# A fitted model's guesses for possibly hypothetical materials

Zr₂Ni on top of InP(100)
functional: ML-r2SCAN with HSE06 band edges
remark: this method failed a lab check
electron barrier: 0.27 eV

Y5Ge2S3 (I4/mmm)
functional: ML-r²SCAN
shear modulus: 57 GPa

AgMg₂F₁₂ (#174)
functional: ML-r2SCAN+rVV10 and HSE06
electronic permittivity: 3.02

Ba₂NaZnSn₄Bi₈ (#160)
functional: ML-GGA-PBEsol
phonon-limited resistivity at 300 K: 117 μΩ cm